Formula  Functional  Remark  Hole barrier from the first layer into the second [eV]
In0.5625Ga0.4375As0.3125P0.6875/InAs0.5P0.5 on AlP0.5Sb0.5(110)  ML-HSE06 with spin–orbit coupling  this method failed a lab check  -0.22
In0.1875Al0.0625Ga0.75As/In0.6875Ga0.3125P on GaAs(001)  ML-HSE06 with spin–orbit coupling  this method failed a lab check  0.44
In0.625Ga0.375As/AlAs0.6875Sb0.3125 on In0.375Ga0.625As(001)  ML-HSE06 with spin–orbit coupling  this method failed a lab check  0.20
In0.4375Al0.5625As0.25P0.75/Si0.84375Ge0.15625 on Ge(110)  ML-HSE06 with spin–orbit coupling  this method failed a lab check  -0.58